These calculated values have been blurred a little, so none is exact

approximate r2SCAN meta-GGA predicts that diffusion of interstitial ruthenium in orthorhombic YF3 (q = +1, unpaired electrons: 1) has a migration barrier along [0 1 0] of 1.48 eV.
approximate r2SCAN meta-GGA gives H migration by the interstitial mechanism in Si2N2O (Cmc21) (orthorhombic, charge +1) a migration barrier along [0 0 1] of 1.38 eV.
approximate r2SCAN meta-GGA predicts that vacancy-mediated germanium diffusion on the zirconium sublattice in monoclinic ZrO2 (q = -4) has a migration barrier along [0 0 1] of 2.52 eV.
approximate HSE06 hybrid DFT gives a silicon–vacancy defect pair (SiC–VC) in diamond (C) a pair binding energy for (Si_C–V_C)^{+1} from Si_C^{0} + V_C^{+1} (positive means attraction) of 4.37 eV.
approximate HSE06 hybrid DFT predicts that N on O's site in alpha-Al2O3 (R-3c) has a (+2/+3) defect level below the bottom of the conduction band of 7.15 eV.
approximate HSE06 hybrid DFT gives a fluorine–fluorine defect pair (FN–FN) in wurtzite GaN a (0/+2) defect level above the top of the valence band of 2.4 eV.
approximate HSE06 hybrid DFT predicts that a lanthanum–lutetium defect pair (LaHf–LuHf) in monoclinic HfO2 (#14) has a pair binding energy for Fermi level at the conduction band minimum (positive means attraction) of -0.07 eV.
approximate r2SCAN meta-GGA predicts that diffusion of interstitial hydrogen in bulk 2H-MoS2 (q = +1) has an energy barrier for migration within the (0 0 1) plane of 0.35 eV.
approximate HSE06 hybrid DFT predicts that a sulfur vacancy (VS) in cubic ZnS has a (0/+2) defect level above the top of the valence band of 1.5 eV.
approximate HSE06 hybrid DFT predicts that a silicon–silicon defect pair (SiLa–SiLa) in hexagonal La2O3 has a pair binding energy for (Si_La–Si_La)^{0} from Si_La^{-1} + Si_La^{+1} (positive means attraction) of 0.68 eV.
approximate HSE06 hybrid DFT predicts that a carbon–yttrium defect pair (CO–YHf) in monoclinic hafnium zirconium oxide HfZrO4 (#7) (ordered mixed crystal) has a pair binding energy for (C_O–Y_Hf)^{-3} from C_O^{-2} + Y_Hf^{-1} (positive means attraction) of -0.78 eV.
approximate r2SCAN meta-GGA predicts that diffusion of interstitial germanium in 4H-SiC (q = 0) has an energy barrier for migration within the (0 0 1) plane of 1.87 eV.
approximate HSE06 hybrid DFT predicts that a germanium–fluorine defect pair (Ge_Si–F_i) in alpha-quartz SiO2 (remark: Ge_Si–F_i can rearrange into a lower defect; F_i can rearrange into a lower defect) has a pair binding energy for (Ge_Si–F_i)^{-1} from Ge_Si^{0} + F_i^{-1} (positive means attraction) of 0.02 eV.
approximate HSE06 hybrid DFT predicts that C on O's site next to Ti on Ga's site in β-Ga2O3 (C2/m) has a (-1/+1) defect level above the top of the valence band of 3.27 eV.
approximate HSE06 hybrid DFT predicts that a nitrogen–nitrogen defect pair (N_i–N_i) in wurtzite AlN (#186) has a (-1/0) defect level above the top of the valence band of 3.57 eV.
approximate HSE06 hybrid DFT gives diffusion of interstitial hydrogen in zinc-blende CdTe (q = -1) an Em (3D) of 1.26 eV.